Predictions of a model fitted to DFT for materials that may not exist (not simulated directly):

Calculations on monoclinic NbTi2FeO8 [C2/m] with ML-r2SCAN+U shifted to the HSE06 gap yield a birefringence at a wavelength of 589 nm of 0.19.
With ML-r2SCAN+rVV10 shifted to the HSE06 gap, we obtain for triclinic C24H23NO5P [P1] a birefringence at a wavelength of 589 nm of 0.3.
Calculations on orthorhombic ReLi5Cl8 [Cmmm] with ML-r2SCAN+U shifted to the HSE06 gap yield a birefringence at a wavelength of 589 nm of 0.10.
With ML-r2SCAN shifted to the HSE06 gap, we obtain for tetragonal ZnCrSe4 [I-4] a birefringence at a wavelength of 589 nm of 0.3.
With ML-r2SCAN+rVV10 shifted to the HSE06 gap, we obtain for C14H10ClNO6 [P-1] a birefringence at a wavelength of 589 nm of 0.5.
Calculations on rhombohedral NpTlSe3 [R-3] with ML-r2SCAN+rVV10 shifted to the HSE06 gap yield a birefringence at a wavelength of 589 nm of 0.4.
With ML-r2SCAN+rVV10 shifted to the HSE06 gap, we obtain for FrKSe3 [Cm] a birefringence at a wavelength of 589 nm of 1.1.
With ML-r2SCAN+rVV10 shifted to the HSE06 gap, we obtain for C10H16F6As10O2Si [Pna21] a birefringence at a wavelength of 589 nm of 0.16.
With ML-r2SCAN shifted to the HSE06 gap, we obtain for orthorhombic AgTe2F11 [Ibam] a birefringence at a wavelength of 589 nm of 0.13.
With ML-r2SCAN shifted to the HSE06 gap, we obtain for tetragonal Fe2CdS4 [I-4] a birefringence at a wavelength of 589 nm of 0.16.
Calculations on triclinic NiNb5P6O24 [P1] with ML-r2SCAN+U shifted to the HSE06 gap yield a birefringence at a wavelength of 589 nm of 0.4.
With ML-r2SCAN+rVV10 shifted to the HSE06 gap, we obtain for tetragonal Ca8SrBa3As8 [I-4] a birefringence at a wavelength of 589 nm of 0.09.
With ML-r2SCAN+rVV10 shifted to the HSE06 gap, we obtain for trigonal SrBaAsI [P-31m] a birefringence at a wavelength of 589 nm of 0.09.
Calculations on MnCr3(VO4)6 [P1] with ML-r2SCAN+U shifted to the HSE06 gap yield a birefringence at a wavelength of 589 nm of 0.3.
With ML-r2SCAN+rVV10 shifted to the HSE06 gap, we obtain for tetragonal Zn2GeS4 [I-42m] a birefringence at a wavelength of 589 nm of 0.03.
With ML-r2SCAN+rVV10 shifted to the HSE06 gap, we obtain for monoclinic AgB5Te8Pd3S3 [C2] a birefringence at a wavelength of 589 nm of 0.9.